Crystal, Method, Unrelaxed work of separation [J/m²]
ML ZrS3 on an As(01-12) electrode, ML-r²SCAN+rVV10, 0.35
monolayer GaSe on 1T-TaS2, ML-r²SCAN+rVV10, 0.27
monolayer arsenene on Pd(110), ML-r²SCAN+rVV10, 2.64
monolayer PtSe2 on ZrSiS, ML-r²SCAN+rVV10, 0.30
ML SnSe on a HfSiS electrode, ML-r²SCAN+rVV10, 0.38
ML GaSe on a W(100) electrode, ML-r²SCAN+rVV10, 4.58
ML BiOBr on a Fe(110) electrode, ML-r²SCAN+rVV10, 0.62
monolayer MoSi2N4 on Ca2N, ML-r²SCAN+rVV10, 0.88
ML SnSe on a Nb2CS2 electrode, ML-r²SCAN+rVV10, 0.43
monolayer MoSSe (S side down) on In(001), ML-r²SCAN+rVV10, 0.45
ML HfSe2 on a ZrSiS electrode, ML-r²SCAN+rVV10, 0.27
monolayer ZrNCl on ZrTe2, ML-r²SCAN+rVV10, 0.21
ML PbI2 on a Mg(10-10) electrode, ML-r²SCAN+rVV10, 0.21
ML InSe on a ZrSiSe electrode, ML-r²SCAN+rVV10, 0.28
ML PdSe2 on an In(101) electrode, ML-r²SCAN+rVV10, 0.63
ML PdS2 on a RhTe2 electrode, ML-r²SCAN+rVV10, 0.32
ML phosphorene on a Rh(111) electrode, ML-r²SCAN+rVV10, 3.84
monolayer MoSSe (S side down) on CoSi2(110), ML-r²SCAN+rVV10, 0.80
ML PdS2 on a graphite electrode, ML-r²SCAN+rVV10, 0.31
monolayer PdSe2 on Ga(010), ML-r²SCAN+rVV10, 2.38
ML PdS2 on a PtTe2 electrode, ML-r²SCAN+rVV10, 0.29
monolayer PtSe2 on Pd(110), ML-r²SCAN+rVV10, 1.77
ML GeSe on a Td-MoTe2 electrode, ML-r²SCAN+rVV10, 0.34
ML BiOI on a Pt(100) electrode, ML-r²SCAN+rVV10, 0.97